# Predictions of a model fitted to DFT for known or invented materials

[ML-r2SCAN+rVV10] PaRb2Te6Ti [Fm-3m]: second-order elastic constant C12 = 19 GPa
[ML-DFT-r2SCAN] InPt12Sc2Sn3Zr2 [Pmmm]: second-order elastic constant C12 = 136 GPa
[ML-DFT-r2SCAN] AgF6Pd2 [C2/m]: second-order elastic constant C12 = 30 GPa
[ML-r2SCAN+U] CuMnO2F2 [Cmmm]: second-order elastic constant C12 = 49 GPa
[ML-DFT-r2SCAN] MnNb6Rh [Pm-3]: second-order elastic constant C12 = 100 GPa
[ML-r2SCAN+U] Bi3MoO7 [C2]: second-order elastic constant C12 = 54 GPa
[ML-DFT-r2SCAN] LaSc2N3 [Pm]: second-order elastic constant C12 = 103 GPa
[ML-DFT-r2SCAN] Al4Pt3RhSe2 [P-4m2]: second-order elastic constant C12 = 99 GPa
[ML-DFT-r2SCAN] Mo2Ru [P-3m1]: second-order elastic constant C12 = 206 GPa
[ML-DFT-r2SCAN] Ti3In3N [Fd-3m]: second-order elastic constant C12 = 83 GPa
[ML-DFT-r2SCAN] Mg2Si2Y [P4/mmm]: second-order elastic constant C12 = 43 GPa
[ML-DFT-r2SCAN] C4PdTh6 [Cmcm]: second-order elastic constant C12 = 72 GPa
[ML-DFT-r2SCAN] B2Co3Sc [Imma]: second-order elastic constant C12 = 116 GPa
[ML-DFT-r2SCAN] F18Mg7Sr2 [P-1]: second-order elastic constant C12 = 51 GPa
[ML-DFT-r2SCAN] ThNbN3 [Pm-3m]: second-order elastic constant C12 = 129 GPa
[ML-r2SCAN+rVV10] B3InSe4 [P63mc]: second-order elastic constant C12 = 38 GPa
[ML-DFT-r2SCAN] HfTi2Zn9 [R-3m]: second-order elastic constant C12 = 73 GPa
[ML-DFT-r2SCAN] Ag3CoGe3Ir2 [Cc]: second-order elastic constant C12 = 108 GPa
[ML-DFT-r2SCAN] Al6Zn2Cd4Se15 [P-31m]: second-order elastic constant C12 = 31 GPa
[ML-DFT-r2SCAN] Au6Ba3Li2Rh6Si6 [P21/c]: second-order elastic constant C12 = 71 GPa
[ML-DFT-r2SCAN] LaAg3P2S8 [C2/c]: second-order elastic constant C12 = 29 GPa
[ML-DFT-r2SCAN] SbCrTe3 [R-3]: second-order elastic constant C12 = 30 GPa
[ML-DFT-r2SCAN] B24Ca3La [Pmn21]: second-order elastic constant C12 = 28 GPa
[ML-DFT-r2SCAN] GaGePt2 [Pmmn]: second-order elastic constant C12 = 140 GPa